Surrogate-model predictions

Calculations on the sodium–carbon complex (Na_Ce–C_i) in cubic cerium(IV) oxide with ML-HSE (remark: shallow levels aren't counted) yield a (+/−) charge transition level below the CBM of 0.67 eV. Calculations on the sulfur–zinc complex (S_O–Zn_Be) in wurtzite beryllia with ML-HSE (remark: shallow levels aren't counted) yield a donor ionization energy (+/0) of 7.86 eV. With ML-estimated HSE, we obtain for the lithium–niobium complex (Li_B–Nb_B) in BN (boron nitride) (F-43m, No. 216) (remark: shallow levels aren't counted) a (2+/+) charge transition level below the CBM of 5.58 eV. Calculations on the copper–titanium complex (Cu_Zr–Ti_Zr) in ordered Hf0.5Zr0.5O2 (Pc, No. 7) (ordered arrangement of the alloy atoms) with surrogate HSE (remark: shallow levels aren't counted) yield a (2−/3−) charge transition level below the CBM of 2.54 eV. Calculations on a vacancy of O next to interstitial Cr in alpha-quartz GeO2 (P3121) with ML-estimated HSE (remark: shallow levels aren't counted) yield a (0/−) charge transition level below the CBM of 0.15 eV. With ML-HSE, we obtain for the carbon–tantalum complex (C_N–Ta_Ga) in GaN (gallium(III) nitride) (remark: shallow levels aren't counted) a donor ionization energy (+/0) of 0.05 eV. Calculations on the phosphorus–iron complex (P_Si–Fe_i) in 4H-silicon carbide with ML-HSE (remark: shallow levels aren't counted) yield a donor ionization energy (+/0) of 0.06 eV. With estimated HSE, we obtain for the antimony–nitrogen complex (Sb_In–N_i) in bixbyite indium sesquioxide (remark: shallow levels aren't counted) a (3+/2+) charge transition level below the CBM of 1.42 eV. With ML-HSE, we obtain for the calcium–tungsten complex (Ca_Mo–W_Mo) in molybdenite (molybdenum(IV) sulfide) (P6_3/mmc, No. 194) (remark: shallow levels aren't counted) a (−/2−) charge transition level below the CBM of 0.85 eV. Calculations on the fluorine–gallium complex (F_P–Ga_P) in InP (indium(III) phosphide) with surrogate HSE (remark: shallow levels aren't counted) yield a donor ionization energy (+/0) of 0.74 eV. With surrogate HSE, we obtain for the lithium–chromium complex (Li_Zn–Cr_i) in InGaZnO4 (IGZO) (P2/m, No. 10) (ordered arrangement of the alloy atoms) (remark: shallow levels aren't counted) a (2+/+) charge transition level below the CBM of 1.19 eV. With ML-HSE, we obtain for the lithium–rhenium complex (Li_Al–Re_Al) in alpha-aluminium oxide (remark: shallow levels aren't counted) a (0/−) charge transition level below the CBM of 4.27 eV. With estimated HSE, we obtain for the calcium–scandium complex (Ca_Cu–Sc_Cu) in cuprite dicopper oxide (remark: shallow levels aren't counted) a (2+/+) charge transition level below the CBM of 1.04 eV. Calculations on the niobium–tin complex (Nb_Si–Sn_Si) in sinoite (disilicon dinitride oxide) with estimated HSE (remark: shallow levels aren't counted) yield a (2−/3−) charge transition level below the CBM of 1.11 eV. Calculations on the calcium–vacancy complex (Ca_Si–v_Si) in alpha-quartz silicon dioxide (P3_221, No. 154) with surrogate HSE (remark: shallow levels aren't counted) yield a (0/−) charge transition level below the CBM of 4.83 eV. With ML-HSE, we obtain for the tellurium–manganese complex (Te_Ge–Mn_i) in Ge (germanium) (remark: shallow levels aren't counted) a (3+/2+) charge transition level below the CBM of 0.65 eV. Calculations on the calcium–sulfur complex (Ca_La–S_O) in A-type lanthanum(III) oxide with ML-HSE (remark: shallow levels aren't counted) yield a (7+/5+) charge transition level below the CBM of 4.7 eV. Calculations on the sodium–iron complex (Na_Hf–Fe_i) in HfO2 (hafnium dioxide) (Pca2_1, No. 29) with surrogate HSE (remark: shallow levels aren't counted) yield a (3+/+) charge transition level below the CBM of 5.38 eV. With estimated HSE, we obtain for the magnesium–phosphorus complex (Mg_Zr–P_O) in baddeleyite (zirconium oxide) (remark: shallow levels aren't counted) a (5+/3+) charge transition level below the CBM of 3.75 eV. With ML-predicted HSE, we obtain for the copper–fluorine complex (Cu_Sn–F_O) in alpha-stannous oxide (remark: shallow levels aren't counted) a donor ionization energy (+/0) of 0.57 eV. Calculations on the barium–antimony complex (Ba_Ca–Sb_Ca) in fluorite calcium fluoride with surrogate HSE (remark: shallow levels aren't counted) yield a (+/−) charge transition level below the CBM of 2.94 eV. Calculations on the beryllium–titanium complex (Be_Ti–Ti_O) in anatase (titania) with surrogate HSE (remark: shallow levels aren't counted) yield a (4+/2+) charge transition level below the CBM of 1.11 eV. With ML-estimated HSE, we obtain for the carbon–selenium complex (C_Si–Se_Ge) in zinc-blende Si0.5Ge0.5 (F-43m, No. 216) (ordered arrangement of the alloy atoms) (remark: shallow levels aren't counted) a (2+/+) charge transition level below the CBM of 1 eV. With ML-estimated HSE, we obtain for Zn on Si's site next to interstitial Mn in diamond cubic Si (Fd-3m) (remark: shallow levels aren't counted) a donor ionization energy (+/0) of 0.71 eV.